Q: What does ML-r²SCAN give for BaSrCaO6 [Immm, orthorhombic] (remark: without LO-TO splitting)?
A: The highest optical phonon frequency at Γ is 940 cm-1.

Task: estimate the ML-r2SCAN+rVV10 result for In2AlP3 [I-4m2, tetragonal] (remark: without LO-TO splitting).
Answer: highest optical phonon frequency at Γ 419 cm-1

Q: What does ML-r²SCAN give for LaCoO3 [Pnma] (remark: without LO-TO splitting)?
A: The highest optical phonon frequency at Γ is 648 cm-1.

Task: estimate the ML-r2SCAN+rVV10 result for Rb2La2Te3Se [C2, monoclinic] (remark: without LO-TO splitting).
Answer: highest optical phonon frequency at Γ 152 cm-1